# Approximate values from a learned model for known or invented materials (not simulated directly)

crystal; functional; remark; static dielectric constant
a-In9Ge23Se68 (at.%); ML-DFT-r2SCAN; a learned potential made the glass; 10
amorphous Te52Zn26Ga13Sn9 oxide; ML-DFT-r2SCAN; a learned potential made the glass; 16
a-Ta2O5–Al2O3 (79 mol% Ta2O5, 21 mol% Al2O3); ML-DFT-r2SCAN; a learned potential made the glass; 15
a-HfO2–Al2O3 (86.4 mol% HfO2, 13.6 mol% Al2O3); ML-DFT-r2SCAN; a learned potential made the glass; 17
a-Si0.72Mg0.28O0.81N0.61; ML-DFT-r2SCAN; a learned potential made the glass; 8
a-(SnO2)0.646(P2O5)0.143(Ga2O3)0.099(ZnO)0.112; ML-DFT-r2SCAN; a learned potential made the glass; 11
a-Al2O3–B2O3 (85 mol% Al2O3, 15 mol% B2O3); ML-DFT-r2SCAN; a learned potential made the glass; 8
amorphous Ba20As17Se54S9; ML-DFT-r2SCAN; a learned potential made the glass; 14
a-(SiO2)0.726(Al2O3)0.159(P2O5)0.115; ML-DFT-r2SCAN; a learned potential made the glass; 4.3
amorphous Ag53Al28P19 oxide; ML-DFT-r2SCAN; a learned potential made the glass; 10
amorphous S29Ge27Zn24In20 oxide; ML-DFT-r2SCAN; a learned potential made the glass; 9
a-(ZnO)0.767(In2O3)0.163(ZrO2)0.07; ML-DFT-r2SCAN; a learned potential made the glass; 15
amorphous Mg80Zn20 oxide; ML-DFT-r2SCAN; a learned potential made the glass; 10
a-In10As28Se62 (at.%); ML-DFT-r2SCAN; a learned potential made the glass; 14
amorphous Ba78Ge22 oxide; ML-DFT-r2SCAN; a learned potential made the glass; 16
a-Hf0.61Y0.39O0.9N0.6; ML-DFT-r2SCAN; a learned potential made the glass; 22
a-Si42Te47S11 (at.%); ML-DFT-r2SCAN; a learned potential made the glass; 10
a-HfO2–CaO (81 mol% HfO2, 19 mol% CaO); ML-DFT-r2SCAN; a learned potential made the glass; 18
amorphous Al41Zr34Y25 oxynitride with 21% N; ML-DFT-r2SCAN; a learned potential made the glass; 17
a-Si26Te11Se63 (at.%); ML-DFT-r2SCAN; a learned potential made the glass; 7.0
a-SiO2–TeO2–ZrO2–TiO2 (54 mol% SiO2, 17 mol% TeO2, 16 mol% ZrO2, 13 mol% TiO2); ML-DFT-r2SCAN; a learned potential made the glass; 9
a-Sb11P40Te49 (at.%); ML-DFT-r2SCAN; a learned potential made the glass; 31
a-Ge4Se51S45 (at.%); ML-DFT-r2SCAN; a learned potential made the glass; 6.2
amorphous Nb56As22La22 oxide; ML-DFT-r2SCAN; a learned potential made the glass; 19
a-(TiO2)0.726(Y2O3)0.153(Ta2O5)0.121; ML-DFT-r2SCAN; a learned potential made the glass; 25
a-Hf22Si46Te32 (at.%); ML-DFT-r2SCAN; a learned potential made the glass; 17
a-As33Te53Se14 (at.%); ML-DFT-r2SCAN; a learned potential made the glass; 24
a-B2O3–Al2O3 (53 mol% B2O3, 47 mol% Al2O3); ML-DFT-r2SCAN; a learned potential made the glass; 5.7
a-Hf0.8Zr0.11La0.09O1.19N0.51; ML-DFT-r2SCAN; a learned potential made the glass; 24
a-(TeO2)0.773(Nb2O5)0.227; ML-DFT-r2SCAN; a learned potential made the glass; 26
a-Ge43As20Sb13Te24 (at.%); ML-DFT-r2SCAN; a learned potential made the glass; 29
amorphous Sb94Ge3W3 oxide; ML-DFT-r2SCAN; a learned potential made the glass; 15